A dilute Mg solute in W [Im-3m] was studied in ML-r2SCAN, where its heat of solution from its element equals 1.34 eV.

Within ML-r2SCAN, a dilute Zr solute in Hf [P63/mmc] is found to have a heat of solution from its element of 0.12 eV.

Dilute-limit Ag incorporation in C [P6_3/mmc, No. 194] was studied in ML-r2SCAN+rVV10, where its heat of solution from its element equals 7.61 eV.

Within ML-r2SCAN, dilute-limit Pd incorporation in Sn [Fd-3m, No. 227] is found to have a heat of solution from its element of 0.16 eV.